ML-r²SCAN shifted to the HSE06 gap + spin-orbit coupling gives LiH2SI in Pmma a maximum theoretical PV efficiency for a 0.5-micrometer-thick absorber (direct absorption only) of 0.0 %.
ML-r²SCAN+rVV10 shifted to the HSE06 gap gives C6H8N2O4S in P21/m a maximum theoretical PV efficiency for a 0.5-micrometer-thick absorber (direct absorption only) of 0.1 %.
ML-r²SCAN+rVV10 shifted to the HSE06 gap predicts that InSb3Se6 in P21/m has a maximum theoretical PV efficiency for a 0.5-micrometer-thick absorber (direct absorption only) of 21.7 %.
ML-r²SCAN+rVV10 shifted to the HSE06 gap predicts that In4SeTe3 in Pmn21 has a maximum theoretical PV efficiency for a 0.5-micrometer-thick absorber (direct absorption only) of 12.2 %.
ML-r²SCAN shifted to the HSE06 gap predicts that Mg3WN4 in C2/c has a maximum theoretical PV efficiency for a 0.5-micrometer-thick absorber (direct absorption only) of 0.3 %.
ML-r²SCAN+U shifted to the HSE06 gap gives BiCr2SbO8 in Cmmm a maximum theoretical PV efficiency for a 0.5-micrometer-thick absorber (direct absorption only) of 12.1 %.
ML-r²SCAN shifted to the HSE06 gap gives Rb2Li2WO4 in P-1 a maximum theoretical PV efficiency for a 0.5-micrometer-thick absorber (direct absorption only) of 9.4 %.
ML-r²SCAN+U+rVV10 shifted to the HSE06 gap predicts that Na6Fe3Br14 in P1 has a maximum theoretical PV efficiency for a 0.5-micrometer-thick absorber (direct absorption only) of 11.3 %.